Properties predicted by machine learning for real and hypothetical materials (not simulated directly):

GeIn2Se in I-42d | ML-r2SCANh | heat of formation -0.35 eV/atom
P63/mmc Zr(0001) on P63/mmc ScB3C3(0001), fit 2 | ML-r2SCAN+rVV10 with HSE06 band edges (remark: this method failed a lab check) | Schottky barrier Φn 0.59 eV
Ce (001)–baddeleyite-type ZrO2 (−111) interface | ML-r2SCAN+rVV10 with HSE06 band edges | Schottky barrier Φn 0.88 eV
BiS4Sn3 in I-42m | ML-PBEsol + SOC | electron-phonon resistivity at 300 K 97 μΩ·cm
PtYbZn in F-43m | ML-r2SCAN | heat of formation -0.86 eV/atom
Cl16K8NiPb3 in C2/m | ML-r2SCAN+rVV10 | estimated band-gap energy 2.27 eV
B2F8Sr in P-4n2, F self-interstitial (F_i) | ML-HSE06 (remark: further charges may be stable) | charge-state transition level (+/0) referenced to the VBM 1.05 eV
Re (0001)–zinc blende-type BN (110) interface | ML-r2SCAN+rVV10 with HSE06 band edges | Schottky barrier Φn 3.21 eV
cubic PbSe (100) on top of monoclinic Ca3WO6 (010) | ML-r2SCAN+rVV10 (remark: this method failed a lab check) | ideal work of separation 0.73 J/m^2
MgNiPd2 in Pmma | ML-r2SCAN | rigidity modulus 51 GPa
BaBi2O4 in P-1 | ML-r2SCAN (remark: without LO-TO splitting) | top zone-centre optical mode 623 cm^-1
AsClHgZn in Pna2_1 | ML-r2SCAN+rVV10 | estimated band-gap energy 1.86 eV
Ra3ScMn3Cu3O15 in P63/mmc, at 300 K | ML-r2SCAN+U | κL (isotopically pure) 4.7 W/mK
V3Mg in contact with HfSiO4 | ML-r2SCAN (remark: a learned potential made the glass; this method failed a lab check) | gate electrode EWF 3.76 eV
Bi2O6Sr in P6_3/mcm, (11-22) face, from the bulk band edges | ML-r2SCAN | ionization potential 7.55 eV
stack of two CrPSe4 monolayers | ML-r2SCAN+rVV10 (remark: this method failed a lab check) | W_sep 0.266 J/m^2
AlCu2Y in P6_3/mmc | ML-r2SCAN | plasma frequency 4.87 eV
stack of two LaHBr2 monolayers | ML-r2SCAN+rVV10 (remark: this method failed a lab check) | W_sep 0.212 J/m^2
Ga2La3Zn3 in Cmcm, (001) face | ML-r2SCAN | E_vac − EF 3.16 eV
CaMnS3Sr in Cmcm, Cl on the S site (Cl_S), optimal growth conditions for forming the defect | ML-r2SCAN with HSE06 band edges (remark: further charges may be stable) | formation energy ΔEf with the Fermi level at the center of the bandgap 0.33 eV
C9H12N8 in P-1 | ML-r2SCAN+rVV10 | heat of formation -0.01 eV/atom
Ba4Co2Ni in Fmmm | ML-r2SCAN | plasma frequency 1.66 eV
HgSSi in Pmn2_1 | ML-r2SCAN and r2SCAN+rVV10 | static εr 13.8
MnV2Te6 in P-31m | ML-r2SCAN+D4 | estimated band-gap energy 0.00 eV